Within ML-DFT-r2SCAN, tetragonal Ta3Pt5 (P4/mmm) is found to have an absorption of a small sphere in water (700 to 1350 nm) of 5.37 μm²/μm³.

Within ML-r²SCAN+rVV10, orthorhombic SrSn3Se4 (Cmmm) is found to have an absorption of a small sphere in water (700 to 1350 nm) of 2.22 μm²/μm³.

CaRh4Si4 (P42/n) was studied in ML-DFT-r2SCAN, where its absorption of a small sphere in water (700 to 1350 nm) equals 5.73 μm²/μm³.

Within ML-DFT-r2SCAN, tetragonal BaSi2Sn2Au3 (P4/nmm) is found to have an absorption of a small sphere in water (700 to 1350 nm) of 5.52 μm²/μm³.